Neural-network predictions for materials that may not exist:

Compound & Theory & Remark & Conduction band offset (barrier for electrons) [eV] \\
\hline
amorphous Pr0.6Hf0.4O1.46N0.16 on Si & ML-r²SCAN with hybrid band edges & a learned potential made the glass; this method failed a lab check; 4f levels left out & 1.59 \\
amorphous B0.5Ti0.5O0.7N0.7 on 4H-SiC & ML-r²SCAN with hybrid band edges & a learned potential made the glass; this method failed a lab check & -0.06 \\
amorphous Al0.5Si0.5O1.07N0.46 on monolayer WS2 & ML-r²SCAN with hybrid band edges & a learned potential made the glass; this method failed a lab check & 1.90 \\
amorphous Zr0.7Ti0.3O2 on GaN & ML-r²SCAN with hybrid band edges & a learned potential made the glass; this method failed a lab check & 0.99 \\
Hf0.8Ti0.2O1.71P0.19 gate dielectric on GaN & ML-r²SCAN with hybrid band edges & a learned potential made the glass; this method failed a lab check & 1.45 \\
amorphous Ti0.6Hf0.4S1.71N0.19 on 4H-SiC & ML-r²SCAN with hybrid band edges & a learned potential made the glass; this method failed a lab check & -0.03 \\
amorphous Nb0.9Zr0.1O2.45 on GaN & ML-r²SCAN with hybrid band edges & a learned potential made the glass; this method failed a lab check & 0.80 \\
amorphous La0.8Sn0.2O1.6 on Si & ML-r²SCAN with hybrid band edges & a learned potential made the glass; this method failed a lab check & 1.37 \\
amorphous Ti0.5Zr0.5O1.71N0.19 on Si & ML-r²SCAN with hybrid band edges & a learned potential made the glass; this method failed a lab check & 0.27 \\
Ga2O3 gate dielectric on InAs & ML-r²SCAN with hybrid band edges & a learned potential made the glass; this method failed a lab check & 1.23 \\
Nd0.9Nb0.1O1.6 gate dielectric on GaN & ML-r²SCAN with hybrid band edges & a learned potential made the glass; this method failed a lab check; 4f levels left out & 1.48 \\
Hf0.7Y0.3O1.59N0.18 gate dielectric on SiGe & ML-r²SCAN with hybrid band edges & a learned potential made the glass; this method failed a lab check & 1.88 \\